Approximate values from a learned model for materials that may not exist

ML-r2SCAN+rVV10 run on KTmTe2 (potassium thulium telluride) (R-3m), temp. 300 K finished: median mean free path Λ of thermal energy carriers = 20.1 nm